Neural-network predictions for known or invented materials:

- PbTi₀.₅Sn₀.₅O₃/Ba₀.₅Pb₀.₅Hf₀.₅Ge₀.₅S₃ heterojunction (substrate: SrHfO₃(001)): an ML model of a dielectric-dependent hybrid+SOC (remark: this method failed a lab check) electron barrier from the first layer into the second layer -0.06 eV